ML-r2SCAN with HSE06 band edges predicts that ScIr/F-terminated diamond(001) (remark: this method failed a lab check) has an n-type Schottky barrier height of 0.61 eV.
ML-r2SCAN with HSE06 band edges gives Ti3AlC2 on ZnO(0001) (remark: this method failed a lab check) an n-type Schottky barrier height of -0.52 eV.
ML-r2SCAN with HSE06 band edges gives HfGe/4H-SiC(0001) (remark: this method failed a lab check) an n-type Schottky barrier height of 1.11 eV.
ML-r2SCAN with HSE06 band edges predicts that Zr$_{2}$Cu/N-terminated diamond(001) (remark: this method failed a lab check) has an n-type Schottky barrier height of 3.58 eV.
ML-r2SCAN with HSE06 band edges predicts that V$_{3}$Pt/AlGaN$_{2}$(0001) (remark: this method failed a lab check) has an n-type Schottky barrier height of 0.91 eV.
ML-r2SCAN with HSE06 band edges gives Mg3La on InP(001) (remark: this method failed a lab check) an n-type Schottky barrier height of 0.01 eV.
ML-r2SCAN with HSE06 band edges predicts that Nb$_{6}$C$_{5}$/4H-SiC(0001) (remark: this method failed a lab check) has an n-type Schottky barrier height of 0.47 eV.
ML-r2SCAN with HSE06 band edges gives WP$_{2}$/H-terminated diamond(001) (remark: this method failed a lab check) an n-type Schottky barrier height of 4.91 eV.